ML-hybrid DFT (HSE06) gives α-PbBiVO<sub>5</sub> a predicted band gap of 3.80 eV.

ML-DFT (r2SCAN) gives La4NbFe2Si2Pt15 in Pmc21 a rigidity modulus of 53 GPa.

ML-r²SCAN+rVV10 gives CaY6HfO12 in R-3 a bulk modulus of 150 GPa.

ML-DFT (r2SCAN) gives tetragonal La<sub>2</sub>AgAu<sub>4</sub>Si<sub>3</sub> in P-4m2 an ω<sub>p</sub> of 4.28 eV.

ML-r²SCAN with HSE06 band edges gives Tm on Cu's site in Cu2CdGeTe2O2 in C2 (remark: further charges may be stable; 4f levels left out) an E(+/0) - E<sub>VBM</sub> of 0.71 eV.

ML-HSE06 + SOC predicts that the In<sub>x</sub>Ga<sub>1−x</sub>N (x = 0.25)/In<sub>x</sub>Ga<sub>1−x</sub>N (x = 0.1875) interface, pseudomorphic on ZnO(0001) (remark: this method failed a lab check) has a CBO (In<sub>0.1875</sub>Ga<sub>0.8125</sub>N relative to In<sub>0.25</sub>Ga<sub>0.75</sub>N) of 0.13 eV.

ML-HSE06 + SOC gives the CdS<sub>1−x</sub>Se<sub>x</sub> (x = 0.5625)/AlAs<sub>1−x</sub>Sb<sub>x</sub> (x = 0.75) interface, pseudomorphic on GaSb(001) (remark: this method failed a lab check) a VBO (CdS<sub>0.4375</sub>Se<sub>0.5625</sub> relative to AlAs<sub>0.25</sub>Sb<sub>0.75</sub>) of -1.21 eV.

ML-r²SCAN+rVV10 gives the hafnium nitride (100)–1L bismuth oxychloride interface a work per unit area to rigidly separate the interface of 1.18 J m-2.

ML-r²SCAN+rVV10 predicts that a (0001)-oriented surface of hexagonal Ba<sub>3</sub>ZnSe<sub>2</sub>S<sub>3</sub> in P6<sub>3</sub>/m has a surface energy σ of 0.49 J m-2.

ML-DFT (r2SCAN) predicts that cubic ordered Cd<sub>0.25</sub>Zn<sub>0.75</sub>S in P-43m has an electronic dielectric permittivity ε<sub>el</sub> (r2SCAN meta-GGA) of 5.47.

ML-DFT (r2SCAN) gives a (001)-oriented surface of monoclinic Ac<sub>5</sub>Bi<sub>2</sub>O<sub>12</sub> in C2/m a r2SCAN-calculated hydrogen adsorption energy ΔE_H of -1.39 eV.

ML-DFT-PBEsol gives a (311)-oriented surface of cubic Fe<sub>2</sub>PdSn in F-43m an E<sub>vac</sub> − E<sub>F</sub> of 4.39 eV.

ML-r²SCAN+rVV10 gives P42/mnm IrO2(110) on Pa-3 MgTe2(100) (remark: this method failed a lab check) a separation work of 1.75 J m-2.

ML-r²SCAN+rVV10 predicts that niobium diarsenide (20-1) grown on molybdenum(110) (remark: this method failed a lab check) has a separation work of 3.56 J m-2.

ML-DFT (r2SCAN) gives amorphous Mo54B38Co5Si3 (remark: a learned potential made the glass) an energy of formation of -0.09 eV atom⁻¹.

ML-DFT (r2SCAN) gives monoclinic NiH<sub>2</sub>Se<sub>2</sub>O<sub>8</sub> in P2<sub>1</sub>/c an electron effective mass of 0.61 m₀.

ML-r²SCAN+rVV10 with HSE06 band edges gives a Pd<sub>3</sub>Sn(111)/ditellurium pentoxide (001) stack (remark: this method failed a lab check) a Schottky barrier height for electrons of 0.58 eV.

ML-DFT (r2SCAN) gives tetragonal S<sub>4</sub>NiGe in P4/mcc an ω<sub>p</sub> of 1.16 eV.

ML-r²SCAN+rVV10 predicts that amorphous Si90Ni10 oxide (remark: a learned potential made the glass) has a mass density of 2.36 g/cm^3.

an ML model of the study of adsorption in HSE06+D4 (starting from r²SCAN's structures) predicts that a (111)-oriented surface of orthorhombic ScW in Cmmm has a ΔE<sub>ads</sub>(CO) at the HSE06-D4 level of -3.41 eV.

ML-DFT (r2SCAN) predicts that tetragonal NpAl<sub>4</sub>Cr<sub>2</sub>Co<sub>12</sub>Ge<sub>2</sub> in P4/nmm has a predicted band gap of 0.00 eV.

ML-r²SCAN+rVV10 gives Fm-3m BaF2(110) on Fm-3m Li3Sb(100) (remark: this method failed a lab check) a separation work of 0.87 J m-2.

ML-r²SCAN+rVV10 predicts that a neutral lanthanum vacancy (VLa) in trigonal La<sub>2</sub>TaGe<sub>3</sub> in P312 (lanthanum-rich environment) has a defect formation energy of 3.89 eV.

ML-DFT (r2SCAN) gives orthorhombic TaGaRu in Pnma an ω<sub>p</sub> of 2.66 eV.

ML-HSE06 with spin-orbit coupling where it matters, averaged at 300 K, over all directions predicts that Ti3Nb3SiClO15 in Cmmm (carriers: holes) has an average hole effective mass (HSE06) of 2.40 m₀.

ML-r²SCAN and HSE06 predicts that triclinic Na<sub>17</sub>Ti<sub>8</sub>Fe<sub>4</sub>O<sub>27</sub> in P-1 has a static relative permittivity of 18.0.

ML-r²SCAN+rVV10 predicts that melt-quenched amorphous S<sub>41</sub>Se<sub>33</sub>Zn<sub>26</sub> (remark: a learned potential made the glass) has an E-modulus of 24.1 GPa.

ML-r²SCAN+rVV10 with HSE06 band edges predicts that a film of Sr<sub>3</sub>SiO(100) on potassium peroxide (110), lattice match 2 has a VBO (Sr<sub>3</sub>SiO relative to KO) of 3.04 eV.

ML-DFT (r2SCAN) gives rhombohedral Ni<sub>2</sub>Be<sub>3</sub>B in R-3m a ΔE<sub>f</sub> of -0.23 eV atom⁻¹.

ML-r²SCAN+U and HSE06 predicts that Mg4PO5 in R-3 has a static relative permittivity of 12.0.

ML-r²SCAN+rVV10 predicts that the (2-10) surface of Rb6Tl4Sb5Br25 in P-1 has a VBM depth below vacuum of 5.99 eV.

ML-r²SCAN+U gives LaCoWO6 in P-31c a static relative permittivity of 23.8.